Estimates, from a fitted model

Table. ML-estimated Debye temperature Θ_D [K].
Gd0.97Eu0.03H3O3 389
Zr2.26Ni2Sn0.74 (P42/mnm, tetragonal) 340
Tm2MnS4 264
TiSb4Co 309
FeGe3SO3 320
Bi1.73Pb0.27Pd 154
ScPtS 284
CsSb2 132
LiMgCdC 389
NdInNi2 243
VMnCo2Sb2 315
Pd0.06Sr2.94ZnPtO6 391
YGeS 351
C12Cl10O 192
YTi2Cd2Pt 256
TaFe3 377
Co2CrIr 465
Ba2Ru2O7 328
SnGePt (P63mc, hexagonal) 219
MnMo 400
Ba14In4Cu2Ni7 149
RbTmCdTe3 (Cmcm, orthorhombic) 144
Hf3Pt 198
Ti5Sn2As 324
Sc2B6Mo 970
Co10IrSn2Rh2 350
ZnTiNi2Bi2 259
SrPAu3 (P4/nmm, tetragonal) 168
MnPSe 305
ordered Te4SMo2 181
V2Ge0.75As0.25C 543
NiC6 785